Estimates, from a fitted model

For each compound: ML-estimated forbidden gap [eV]; ML-estimated formation enthalpy per atom [eV/atom]; ML-estimated melting temperature T_m [kelvins]; ML-estimated modulus of compression [GPa]; ML-estimated highest zone-center phonon frequency [cm-1]
Ag3As0.3Sb0.7S3 | 1.93, -0.19, 758, 28.7, 351
K2Sn(AuTe2)2 | 1.08, -0.51, 885, 18.8, 200
Li3BiO4 | 2.90, -1.7, 1312, 79, 622
EuLa2Sb2S4I6 | 1.74, -1.4, 1013, 24.2, 292
BaAl4P4S | 2.07, -1.1, 2016, 66, 480
Ti0.0273Ir0.8827Se2 | 0.70, -0.41, 1509, 117, 272
CsDyCdS3 (#63) | 3.20, -1.7, 1479, 29.4, 315
Bi2O4Zn | 2.55, -1.4, 1150, 57, 628
TmInSe0.6S2.4 | 2.16, -1.5, 1421, 48.3, 342
BaLi2SnTe4 | 1.14, -1.0, 1118, 23.7, 309
Ba0.69Sr0.31Si2 | 1.25, -0.46, 1504, 39.9, 457
Ba3Al2Mo0.7W0.3O9 | 2.99, -3.1, 1816, 110, 882
Tl0.43Ag0.57GaTe2 | 0.84, -0.36, 928, 33.1, 214
Ga0.796In0.204As0.2P0.8 | 2.08, -0.47, 1414, 80, 374
TlSr1.25Ca0.75O7H7 | 3.82, -1.6, 839, 46.3, 3068
Na3Sb0.96As0.04 | 1.08, -0.52, 1123, 21.4, 201